# A fitted model's guesses for possibly hypothetical materials (not first-principles results)

Calculations on RhLa5V6 [#71] with ML-r2SCAN yield a Fermi-level density of states of 0.83 per eV per atom.
With ML-r2SCAN, we obtain for CuZn5Mg9BaSi2 [#156] a Fermi-level density of states of 0.277 per eV per atom.
With ML-r2SCAN, we obtain for Hf2Zn [#205] a Fermi-level density of states of 0.75 per eV per atom.
With ML-r2SCAN, we obtain for V4Sc2Se3C3 [#15] a Fermi-level density of states of 0.347 per eV per atom.
With ML-r2SCAN, we obtain for MoWY2Si3 [#8] a Fermi-level density of states of 0.370 per eV per atom.
With ML-r2SCAN, we obtain for Ni2Mg4GeSi [#187] a Fermi-level density of states of 0.273 per eV per atom.
With ML-r2SCAN, we obtain for FGa2 [#74] a Fermi-level density of states of 0.168 per eV per atom.
With ML-r2SCAN, we obtain for NiZn2Ag5 [#55] a Fermi-level density of states of 0.318 per eV per atom.
With ML-r²SCAN+U, we obtain for Mn2TbCaO5 [#129] a Fermi-level density of states of 0.0671 per eV per atom.
Calculations on Ni5Ge3N [#193] with ML-r2SCAN yield a Fermi-level density of states of 0.375 per eV per atom.
Calculations on ZrRhAu2 [P4/nmm] with ML-r2SCAN yield a Fermi-level density of states of 0.486 per eV per atom.
With ML-r2SCAN, we obtain for Fe3ZrB4 [#25] a Fermi-level density of states of 0.355 per eV per atom.
Calculations on Ir2LaP [#63] with ML-r2SCAN yield a Fermi-level density of states of 0.337 per eV per atom.
With ML-r2SCAN, we obtain for NiSnGe3 [#65] a Fermi-level density of states of 0.320 per eV per atom.
With ML-r2SCAN, we obtain for Ga9Cu2Zr3 [#71] a Fermi-level density of states of 0.299 per eV per atom.
With ML-r2SCAN, we obtain for AlCoCdGe [#216] a Fermi-level density of states of 0.320 per eV per atom.
With ML-r2SCAN, we obtain for Sn3Pd2Ba2 [#12] a Fermi-level density of states of 0.512 per eV per atom.
With ML-r2SCAN, we obtain for Ag2Sc6Y7S9 [#157] a Fermi-level density of states of 0.506 per eV per atom.
With ML-r2SCAN, we obtain for Ru8Ir12GaSr12 [#12] a Fermi-level density of states of 0.626 per eV per atom.
Calculations on PtLa6Se5 [#12] with ML-r²SCAN+rVV10 yield a Fermi-level density of states of 0.446 per eV per atom.
Calculations on Ba2MgCu2 [#127] with ML-r2SCAN yield a Fermi-level density of states of 0.668 per eV per atom.
With ML-r2SCAN, we obtain for AlCu5Pt [#163] a Fermi-level density of states of 0.297 per eV per atom.
With ML-r2SCAN, we obtain for Ni5Hf2Ge [#55] a Fermi-level density of states of 0.433 per eV per atom.
With ML-r2SCAN, we obtain for Ni7GaInMnLa4 [#123] a Fermi-level density of states of 0.650 per eV per atom.
With ML-r²SCAN+U, we obtain for Ba3Al2InO9 [P-3m1] a Fermi-level density of states of 0.370 per eV per atom.
With ML-r2SCAN, we obtain for MgSi2N [#160] a Fermi-level density of states of 0.154 per eV per atom.
With ML-r2SCAN, we obtain for PdFe3Sb12 [#148] a Fermi-level density of states of 0.124 per eV per atom.
Calculations on Al2Fe9Ni3B6Ir4 [Fm-3m] with ML-r2SCAN yield a Fermi-level density of states of 0.498 per eV per atom.
With ML-r2SCAN, we obtain for Sn3Fe5Mn10Ge2P5 [#99] a Fermi-level density of states of 0.473 per eV per atom.
With ML-r²SCAN+rVV10, we obtain for SnLaMg2S5 [#36] a Fermi-level density of states of 0.131 per eV per atom.
Calculations on ReHoBa2O6 [#225] with ML-r2SCAN yield a Fermi-level density of states of 0.392 per eV per atom.
With ML-r2SCAN, we obtain for Zr3Mn2Pt [P4/mmm] a Fermi-level density of states of 0.73 per eV per atom.